Rough figures, taken from calculations and perturbed at random.

Note on Ga_{Si}–Si_{i} in silicon (remark: Ga_Si–Si_i(+1) has rearranged away from the named sites): pair binding energy for Ga_{Si}^- + Si_{i}^2+ → (Ga_{Si}–Si_{i})^+ (isolated defects minus complex) with approximate HSE06 hybrid DFT is 1.0 eV.
Entry for Si_{Zn}–Va_{O} in zinc oxide: approximate r2SCAN meta-GGA metastable transition level ε(3+/2+) measured from the VBM = about 0.65 eV.
In this work, the barrier height for holes going from InSb to AlTaO4 for the cubic InSb(110)/orthorhombic AlTaO4(010) interface at the approximate r2SCAN+rVV10 with HSE06 band edges level is about 3.23 eV.
Modelling interstitial Ta diffusion in α-quartz germanium dioxide (5+ charge state) (remark: r2SCAN's barrier changed by +0.38 eV from the smaller supercell to the larger, so it may not be converged in the cell's size) with approximate HSE06 hybrid DFT, one finds that the energy barrier for three-dimensional migration is 2.31 eV.
